These calculated values have been blurred a little, so none is exact

Formula; Symmetry; System; Theory; Remark; Result
InP; -; Mg on the In site paired with a In vacancy carrying total charge -4, zinc-blende; approximate r2SCAN; "The guest and the vacancy have formal charges of one sign, so they may repel, and be kept together only by the definition; In r2SCAN a form with the empty site further from the guest, or the host further rearranged, lies up to 0.2 eV below the lowest compact form"; migration energy (in all three dimensions) 1.45 eV
ZnTe; -; interstitial Mg with charge +2, zinc-blende; approximate r2SCAN; -; migration barrier (in all three dimensions) 0.58 eV
α-quartz SiO2; -; C substituting O and migrating via a O vacancy, q = -2; approximate r2SCAN; "The r2SCAN search in the smaller supercell gave a path whose top lies 0.4 eV above this path's highest saddle in that same cell; In r2SCAN a form with the empty site further from the guest, or the host further rearranged, lies up to 0.8 eV below the lowest compact form; The r2SCAN search in 72 sites also met a path whose top is at only about 4.2 eV; The lowest form's or the saddle's largest moves, in the smaller cell and then in HSE06, add up to over 0.8 Å, so HSE06's value is less sure"; activation energy for migration (along [0 0 1]) 4.15 eV
hcp ruthenium; P63/mmc, hexagonal; vacancy-mediated vanadium diffusion on the ruthenium sublattice; approximate DFT-r2SCAN; -; 3D migration barrier 2.14 eV
C; Fd-3m; hydrogen migration by the interstitial mechanism, diamond-cubic, charge +1; approximate r2SCAN; -; migration barrier (in all three dimensions) 0.38 eV
Ga2O3; -; interstitial Ti atoms in charge state +2, β-phase; approximate r2SCAN; "In r2SCAN a form with the displaced host atom further from the guest, or the host further rearranged, lies up to 0.2 eV below the lowest compact form; In r2SCAN, at the highest saddle, a mostly filled level lies 0.21 eV above the host's conduction edge, so with that method's gap the defect may not hold this charge there; The program warned of excitonic_instability at the lowest form or on the highest hop, so an electronic state may not be the lowest; At the highest saddle the closed shell isn't the lowest electronic state"; migration barrier (along [0 0 1]) 0.92 eV
TiO2; I41/amd; Al atom at an interstitial site in charge state +3, anatase; approximate r2SCAN; -; migration barrier (in all three dimensions) 1.35 eV
SiC; F-43m; mobile interstitial Ta [+4], 3C, unpaired electrons: 1; approximate r2SCAN; -; long-range migration barrier (in all three dimensions) 2.69 eV
GaAs; F-43m; Sn in interstitial configuration in charge state 0, zinc-blende; approximate HSE06; The lowest form's or the saddle's largest moves, in the smaller cell and then in HSE06, add up to over 0.8 Å, so HSE06's value is less sure; migration energy (in all three dimensions) 0.13 eV
ZrSiO4; -; +2 state of S atom at an interstitial site, zircon-type; approximate r2SCAN; -; energy barrier for diffusion (excluding formation) (along [0 0 1]) 1.3 eV
Cu2O; -; interstitial Ag atom with charge 0, cuprite, unpaired electrons: 1; approximate r2SCAN; "The search reached its limit of time before it had tried every likely hop, so a lower path is likelier than usual; The lowest form's or the saddle's largest moves, in the smaller cell and then in HSE06, add up to over 0.8 Å, so HSE06's value is less sure"; kinetic barrier to long-range diffusion (in all three dimensions) 0.19 eV
SrTiO3; -; interstitial B atoms carrying total charge +3, tetragonal; approximate HSE06; -; diffusion barrier (in all three dimensions) 1.88 eV
Al2O3; R-3c; Co migration by the interstitial mechanism, corundum, charge +1, unpaired electrons: 2; approximate r2SCAN; -; migration barrier (within the (0 0 1) plane) 3.14 eV
zinc-blende AlAs; -; +2 state of Ta_i, unpaired electrons: 3; approximate r2SCAN; "If the spin changes on the way, to 1 unpaired electrons, the barrier in r2SCAN could be as low as 2.27 eV; If the spin changes on the way, to 1 unpaired electrons, the barrier in HSE06 could be as low as 2.34 eV"; hopping barrier for long-range diffusion (in all three dimensions) 2.6 eV
CdTe; F-43m; interstitial P atom, q = -1, zinc-blende; approximate r2SCAN; In r2SCAN, at the highest saddle, a mostly filled level lies 0.28 eV above the host's conduction edge, so with that method's gap the defect may not hold this charge there; migration energy (in all three dimensions) 0.71 eV
Y2O3; -; Pt interstitial in charge state 0, bixbyite; approximate r2SCAN; -; activation energy for migration (in all three dimensions) 1.33 eV
LaAlO3; R-3c; Cl_O + V_O complex carrying total charge +1, rhombohedral; approximate r2SCAN; The final single points moved r2SCAN's barrier by +0.20 eV, so it depends on the k-points, or on which electronic state a run finds; migration barrier (at least along [1 1 0]) 3.36 eV
monoclinic HfO2; -; C_O bound to a nearest-neighbour O vacancy carrying total charge 0; approximate HSE06; -; kinetic barrier to long-range diffusion (along [0 1 0]) 2.98 eV
fluorite CaF2; -; interstitial Ag atom in the +1 charge state; approximate HSE06; r2SCAN's barrier changed by -0.33 eV from the smaller supercell to the larger, so it may not be converged in the cell's size; activation energy for migration (in all three dimensions) 1.99 eV
YF3; Pnma; Au in interstitial configuration in the -1 charge state, orthorhombic; approximate r2SCAN; -; rate-limiting migration barrier (in all three dimensions) 1.3 eV
LiTaO3; R3c; Ca migration by the interstitial mechanism, rhombohedral, charge +2; approximate HSE06; In r2SCAN the search met a form with two or more host atoms on other elements' sites, 3.2 eV under the path's top; migration barrier (in all three dimensions) 4.56 eV
bulk 2H-WS2; -; interstitial Mo in the 0 charge state; approximate r2SCAN; "r2SCAN's barrier changed by -0.24 eV from the smaller supercell to the larger, so it may not be converged in the cell's size; In r2SCAN, at the lowest form or the saddle, the supercell's whole layers have slid past each other by 0.3 Å, which one atom in a real crystal can't cause, so the real barrier may differ"; hopping barrier for long-range diffusion (within the (0 0 1) plane) 0.37 eV
BN; -; interstitial Zr atoms in charge state +2, hexagonal, unpaired electrons: 2; approximate HSE06; -; hopping barrier for long-range diffusion (within the (0 0 1) plane) 1 eV
wurtzite AlN; -; C_N–V_N complex [+2]; approximate r2SCAN; -; rate-limiting migration barrier (within the (0 0 1) plane) 3.05 eV
Hf0.5Zr0.5O2 in hafnia's polar orthorhombic form, with Hf and Zr in alternate (001) planes; -; interstitial Ar atom [0]; approximate r2SCAN; r2SCAN's barrier changed by -0.35 eV from the smaller supercell to the larger, so it may not be converged in the cell's size; migration barrier (along [0 0 1]) 1.24 eV
rutile GeO2; -; F interstitial in charge state +1; approximate r2SCAN; -; long-range migration barrier (along [1 -1 0]) 1.49 eV
ZnO; P63mc; As atom at an interstitial site, q = +3, wurtzite; approximate HSE06; In r2SCAN a form with the displaced host atom further from the guest, or the host further rearranged, lies up to 0.4 eV below the lowest compact form; long-range migration barrier (within the (0 0 1) plane) 0.85 eV
Si2N2O; Cmc21; H migration by the interstitial mechanism, orthorhombic, charge +1; approximate r2SCAN; -; hopping barrier for long-range diffusion (along [0 0 1]) 1.5 eV
Ti; -; Ga_Ti with a neighbouring V_Ti, hcp; approximate r2SCAN; -; migration barrier (within the (0 0 1) plane) 1.02 eV
SnO; -; Hf(i)(+2), tetragonal; approximate HSE06; "r2SCAN's barrier changed by +0.37 eV from the smaller supercell to the larger, so it may not be converged in the cell's size; In r2SCAN a form with the displaced host atom further from the guest, or the host further rearranged, lies up to 0.5 eV below the lowest compact form"; long-range migration barrier (within the (0 0 1) plane) 2.3 eV
Ge; -; Ta interstitial in charge state +2, diamond-cubic, unpaired electrons: 3; approximate HSE06; -; migration enthalpy (in all three dimensions) 1.35 eV
Si; -; +1 state of Bi_Si–V_Si pair, diamond-cubic; approximate r2SCAN; "r2SCAN's barrier changed by -0.30 eV from the smaller supercell to the larger, so it may not be converged in the cell's size; In r2SCAN, at the lowest form, the triplet lies only +0.11 eV from the closed shell before it relaxes, and it has a path only in the smaller cell"; kinetic barrier to long-range diffusion (in all three dimensions) 1.78 eV